# Learned estimates of DFT results for materials that may not exist

When amorphous Al0.5Be0.5O0.76P0.33 deposited on GaN is calculated with ML-r2SCAN with hybrid band edges (remark: a learned potential made the glass; this method failed a lab check), the conduction-band offset ΔE_c (Al0.5Be0.5O0.76P0.33 relative to GaN) is 2.2 eV.
When R-3 CaPtF6(01-12) covered by P6/mmm CoSn(10-10), lattice match 2 is calculated with ML-r2SCAN+rVV10 with HSE06 band edges (remark: this method failed a lab check), the E_c − E_F at the interface is 1.2 eV.
We ran ML-r2SCAN meta-GGA on amorphous Zr90La10 oxynitride with 5% N (remark: a learned potential made the glass) and found that its low-frequency dielectric constant is 25.
When Eu2Ge2Se5 (P21/c) is calculated with ML-r2SCAN and r2SCAN+rVV10, the low-frequency dielectric constant is 14.
When the Va(K) defect in FeAlKGe2S4 (P2_1/m, monoclinic) is calculated with ML-HSE06 hybrid DFT (remark: further charges may be stable), the ε(-1/0) − E_v is 0.2 eV.
We ran ML-HSE06 hybrid DFT on a (10-10) slab of Ta3CuO8 (P-62m, hexagonal) (from the bulk band edges) and found that its VBM depth below vacuum is 7.2 eV.
We ran ML-r2SCAN+U and HSE06 on BaFeBV2O8(OH)2 (C2/c) and found that its electronic contribution to the dielectric constant is 3.6.
When Fm-3m Li2Se(111) on P-3m1 MgAl2C2(0001) is calculated with ML-r2SCAN+rVV10 (remark: this method failed a lab check), the ideal work of separation (W_sep) is 0.5 J/m^2.
We ran ML-HSE06 hybrid DFT on a (30-1) slab of nickel tungstate (NiWO4) (Pc, monoclinic) (from the bulk band edges) and found that its VBM depth below vacuum is 8.5 eV.
When Pt9Ga6Y (P2_1, monoclinic) is calculated with ML-r2SCAN meta-GGA, the plasma frequency is 2.9 eV.
When Sn3W on amorphous ZrO2 is calculated with ML-r2SCAN meta-GGA (remark: a learned potential made the glass), the work per unit area to separate the interface without relaxation is 0.5 J/m^2.
When Rh5NiZr4Mg2 (Immm, orthorhombic) is calculated with ML-r2SCAN meta-GGA, the plasma frequency is 3.4 eV.
When the YCu2/Si(001) contact, with interfacial Sb is calculated with ML-r2SCAN with HSE06 band edges (remark: this method failed a lab check), the E_c − E_F at the interface is 0.2 eV.
We ran ML-DD-RSH-CAM on the Va(Sb) defect in Al3Ba3Sb5 (R-3c, rhombohedral) (remark: further charges may be stable) and found that its ε(0/+1) − E_v is 1.0 eV.
When a (001) slab of Ta4TiGaFeLa4O20 (P-1, triclinic) is calculated with ML-r2SCAN meta-GGA, the VBM depth below vacuum is 3.8 eV.
We ran ML-r2SCAN+rVV10 with HSE06 band edges on Na(110) on ZrO2(101) (tetragonal zirconia structure) and found that its E_c − E_F at the interface is 0.6 eV.
We ran ML-HSE06 hybrid DFT on Sc8GeTe3 (Pm) and found that its predicted VBM–CBM gap is 0.0 eV.
When RbCsO2 (P-62m, hexagonal) is calculated with ML-r2SCAN+rVV10, the conduction-band effective mass is 0.6 mₑ.
We ran ML-r2SCAN on a learned potential's paths on K vacancy hopping in Ga2Ho2K2TeO10 (P2_1/c, monoclinic) (ion charge: 1, path: the easiest) and found that its diffusion energy barrier is 1.0 eV.
When TiBaSeS2 (P4/mmm, tetragonal) is calculated with ML-r2SCAN meta-GGA, the predicted VBM–CBM gap is 0.0 eV.
When the Ta impurity in Rh at T = 850 K is calculated with ML-r2SCAN meta-GGA, the grain boundary segregation free energy is -0.2 eV.
When a (102) slab of La2SrO4 (Pnma, orthorhombic) is calculated with an ML model of the study of adsorption in HSE06 (starting from r2SCAN's structures), the E_ads(F) from HSE06 is -0.1 eV.
We ran ML-r2SCANh on the Va(Mg)^{×} defect in Mg5Se8 (C2/m, monoclinic) (Mg-rich) and found that its defect formation energy is 4.4 eV.
When Al0.3125Ga0.6875As0.625P0.375/AlAs0.6875P0.3125 on GaAs(110) is calculated with ML-HSE06 + SOC (remark: this method failed a lab check), the valence band offset (Al0.3125Ga0.6875As0.625P0.375 relative to AlAs0.6875P0.3125) is 0.4 eV.